Machine-learning estimates, not calculations

| Crystal | Theory | Work of separation [J/m²] |
|---|---|---|
| spinel ZnCr2O4(100) on cubic CoAl2O4(100) | ML-predicted r²SCAN+rVV10 | 6.01 |